Surrogate-model predictions for known or invented materials

ML-r²SCAN+U run on Ni7FeO8 (Fm-3m, cubic) (remark: without LO-TO splitting) finished: highest zone-center phonon = 559 cm-1
ML-r²SCAN run on B2O2S (C2) (remark: without LO-TO splitting) finished: highest zone-center phonon = 1518 cm-1